ML-r2SCAN predicts that Au4In3Zr in P4/mmm, no. 123 has a net magnetic moment μ of 0.000 μ_B/atom.
ML-r2SCAN predicts that Al5Ba6O15 in R32, no. 155 has a mn* parallel to the (001) plane of 19.0 m_0.